Neural-network predictions (not calculations).

ML-r2SCAN+rVV10 with HSE06 band edges run on Fm-3m Tl2PtCl6(111) covered by R-3m NaYS2(10-11) finished: valence band offset ΔEv (positive if lower in Tl2PtCl6) = 1.2 eV
ML-r2SCAN meta-GGA run on Sc2CuCoSe5 [Cmc2_1, orthorhombic], neutral V_Cu, copper chemical potential at its upper limit finished: E_form = 0.6 eV
ML-r2SCAN meta-GGA run on amorphous Si–Sr–Al–O–N (18.9 at.% Si, 15.4 at.% Sr, 8.6 at.% Al, 39.4 at.% O and 17.7 at.% N) (remark: a learned potential made the glass) finished: predicted Eg including tail states = 3.1 eV
ML-r2SCAN+rVV10 run on OsO2 [R3m], O and Os on each other's sites, charge: 0 finished: swap energy ΔE_swap for two nearby atoms = 6.7 eV